Surrogate-model predictions

With ML-predicted HSE06, we obtain for manganese replacing an indium atom next to a silicon atom occupying an indium site in bixbyite In2O3 (remark: shallow levels aren't counted) a ε(+2/+1) − E_V of 1.27 eV.
With ML-HSE06, we obtain for Sn on Y's site next to interstitial Mn in cubic Y2O3 (remark: shallow levels aren't counted) a 0/-1 thermodynamic level (from VBM) of 4.18 eV.
Calculations on a Hf dopant on a Si site paired with a vanadium dopant on a Si site in 4H-SiC in P6_3mc with ML-predicted HSE yield a binding energy (positive if they attract) (between neutral defects) of 0.25 eV.
With ML-estimated r2SCAN, we obtain for As_Be–V_Be pair in the +1 charge state in BeO (wurtzite) a migration barrier of 2.59 eV.
Calculations on a vacancy on the germanium site beside a S_Ge substitution in SiGe, ordered as zinc blende (the real alloy is random) with ML-predicted HSE06 (remark: shallow levels aren't counted) yield a thermodynamic charge transition level (+1/0) from the valence band of 0.16 eV.
Calculations on Ga in interstitial configuration [-1] in WS2 (bulk 2H) with ML-estimated r2SCAN yield a migration barrier of 1.24 eV.
Calculations on Br on N's site next to interstitial K in h-BN in P63/mmc with estimated HSE06 yield a reaction energy gain for Br_N(0) + K_i(-1) → Br_N–K_i(-1) of 1.33 eV.
With estimated HSE06, we obtain for As on the N sublattice and Mg substituting for Si on neighbouring sites in beta-Si3N4 in P63/m an energy released by the reaction As_N(+1) + Mg_Si(0) → As_N–Mg_Si(+1) of 3.69 eV.
With surrogate HSE06, we obtain for Ag in place of one Zn atom paired with substitutional Na on the Zn sublattice in zinc-blende ZnS a pair binding energy at total charge -2 of -0.4 eV.
Calculations on the La_Ce-V_O complex in fluorite CeO2 with surrogate HSE06 (remark: shallow levels aren't counted) yield a +1/0 ionization level above the VBM of 2.95 eV.
Calculations on one As atom in place of a host Si atom directly beside the Co_i defect in diamond cubic Si in Fd-3m with ML-HSE06 (remark: shallow levels aren't counted) yield an energy of the +2/+1 transition below the conduction band bottom of 0.48 eV.
Calculations on a single Be atom replacing Si and O at a site normally held by Si on neighbouring sites in low quartz (SiO2) with ML-HSE06 yield a binding energy when E_F lies at the valence band's top of 1.22 eV.
Calculations on a vacancy left by a missing In atom next to Zr at a site normally held by Ga in crystalline InGaZnO4, with Ga and Zn ordered in rows with ML-predicted HSE06 (remark: shallow levels aren't counted) yield a thermodynamic charge transition level (+1/-1) from the valence band of 1.03 eV.
Calculations on the Mn_i-O_i complex in germanium with ML-predicted HSE06 (remark: shallow levels aren't counted) yield a (+2/+1) level measured from the valence band maximum of 0.12 eV.
With estimated HSE06, we obtain for a complex of La substituting for Ga and Sr at a Ga site in β-Ga2O3 an energy released by the reaction La_Ga(0) + Sr_Ga(0) → La_Ga–Sr_Ga(0) of 0.3 eV.
With ML-predicted r2SCAN, we obtain for Be migration by the vacancy mechanism in TiO2 in P42/mnm (rutile, on Ti's site, paired with a vacancy of Ti, charge -6) a migration barrier of 1.48 eV.
Calculations on a complex of Sc replacing a Ti atom and a Si atom occupying a Ti site in tetragonal SrTiO3 with ML-estimated HSE06 yield a reaction energy gain for Sc_Ti(-1) + Si_Ti(0) → Sc_Ti–Si_Ti(-1) of -0.1 eV.
Calculations on an extra, interstitial Li atom beside Ti replacing a Mo atom in molybdenite (MoS2) in P63/mmc with surrogate HSE06 yield a binding energy (positive if they attract) (Fermi level at the conduction band's bottom) of 0.91 eV.
Calculations on Ti on the Al site next to a K_i interstitial in sapphire (Al2O3) with ML-HSE06 yield a binding energy of the pair in charge state +2 of -0.28 eV.
Calculations on substitutional Na on the Cu sublattice paired with an extra, interstitial Cr atom in cuprite (Cu2O) with surrogate HSE06 (remark: shallow levels aren't counted) yield a ε(+2/+1) − E_V of 0.74 eV.
Calculations on silicon in place of one zirconium atom next to substitutional tin on the zirconium sublattice in monoclinic ZrO2 with ML-estimated HSE06 yield an energy lowering upon pairing, Si_Zr(0) + Sn_Zr(0) → Si_Zr–Sn_Zr(0) of 0.31 eV.
With ML-predicted HSE06, we obtain for La on Hf's site next to Si on O's site in monoclinic HfO2 a complex binding energy, La_Hf(-1) + Si_O(-1) → La_Hf–Si_O(-2) of 0.24 eV.
Calculations on Ca at a Mg site paired with a N_i interstitial in MgO in Fm-3m with ML-HSE06 yield a binding energy (attraction positive) for Ca_Mg(0) + N_i(+1) → Ca_Mg–N_i(+1) of 0.23 eV.
Calculations on Sr on the Zr site next to a Zr atom occupying an O site in HfZrO4 in Pc (an ordered alloy) with ML-HSE06 yield a binding energy evaluated at the conduction band's bottom of -0.08 eV.